Estimated by a model fitted to DFT

Calculations on cubic TiRu(110)/hexagonal TaS₂(0001) with estimated r2SCAN+rVV10 yield a work of separation of 2.64 J/m².
Calculations on 3C-Ag(111)/orthorhombic Ta₅B₆(010) with estimated r2SCAN+rVV10 yield a work of separation of 2.86 J/m².
Calculations on orthorhombic CrB(010)/monoclinic CuAl(101̄) with estimated r2SCAN+rVV10 yield a work of separation of 4.14 J/m².
With estimated r2SCAN+rVV10, we obtain for hexagonal MoN(101̄0)/orthorhombic HfSi₂(010) a work of separation of 3.23 J/m².
With estimated r2SCAN+rVV10, we obtain for orthorhombic YGe₃(010)/antifluorite K₂Te(110) (remark: this method failed a lab check: work of separation) a work of separation of 0.45 J/m².
With estimated r2SCAN+rVV10, we obtain for TiSi₂(111) (Fddd)/cubic Ca(111) a work of separation of 2.01 J/m².
Calculations on cubic YMg(100)/cubic Ba₃SnO(100) with estimated r2SCAN+rVV10 yield a work of separation of 1.72 J/m².
With estimated r2SCAN+rVV10, we obtain for Ca(111) on Zr-terminated orthorhombic perovskite-structured SrZrO₃(101) (remark: this method failed a lab check: a work of adhesion's change between two substrates) a work of separation of 1.2 J/m².
Calculations on hexagonal Ta₂GaC(0001)/GdFeO3-type SrRuO₃(010) with estimated r2SCAN+rVV10 yield a work of separation of 4.91 J/m².
With estimated r2SCAN+rVV10, we obtain for I4/mcm Hf2Ge(112) on Pnma YFeO3(110) (remark: this method failed a lab check: work of separation) a work of separation of 3.23 J/m².
With estimated r2SCAN+rVV10, we obtain for rhombohedral Y₂C(0001)/rhombohedral Zr₃O(0001) a work of separation of 2.48 J/m².
Calculations on Pm-3m CuAu3(110) on R-3m Bi(01-12) with estimated r2SCAN+rVV10 yield a work of separation of 1.5 J/m².
With estimated r2SCAN+rVV10, we obtain for rhombohedral Sb₂Te₃(0001)/rhombohedral Al₄C₃(0001) a work of separation of 0.38 J/m².
Calculations on P63/mmc AlTi4N3(0001) on Fm-3m HfO2(111) with estimated r2SCAN+rVV10 (remark: this method failed a lab check: work of separation) yield a work of separation of 2.25 J/m².
Calculations on face-centered cubic Al(111)/cubic ZrRu(111) with estimated r2SCAN+rVV10 yield a work of separation of 4.52 J/m².
With estimated r2SCAN+rVV10, we obtain for B2 TbZn(100)/tetragonal TiAl(101) a work of separation of 2.97 J/m².
Calculations on body-centered cubic Mo(100)/rhombohedral Bi₂Se₃(0001) with estimated r2SCAN+rVV10 (remark: this method failed a lab check: work of separation) yield a work of separation of 2.65 J/m².
With estimated r2SCAN+rVV10, we obtain for I4/mmm NbGa3(101) on Fm-3m Li2Te(110) (remark: this method failed a lab check: work of separation) a work of separation of 0.88 J/m².
Calculations on zircon-type NbBO₄(100)/orthorhombic Rb₂PtS₂(011) with estimated r2SCAN+rVV10 yield a work of separation of 0.54 J/m².
With estimated r2SCAN+rVV10, we obtain for I4/mmm Bi2O2Se(112) on P42/mnm ZnF2(101) a work of separation of 0.45 J/m².
Calculations on monoclinic NbTe₂(101̄)/ζ-Fe2N-type V₂C(010) with estimated r2SCAN+rVV10 yield a work of separation of 1.9 J/m².
With estimated r2SCAN+rVV10, we obtain for 3C-Ag(100)/TaN(101̄0) (P6̄m2) a work of separation of 1.68 J/m².
With estimated r2SCAN+rVV10, we obtain for cubic Laves phase YRh₂(111)/Cu3Au-type NbIr₃(111) a work of separation of 4.25 J/m².
With estimated r2SCAN+rVV10, we obtain for cubic TaN(100)/anti-ThCr2Si2-type La₂BiO₂(101) a work of separation of 1.29 J/m².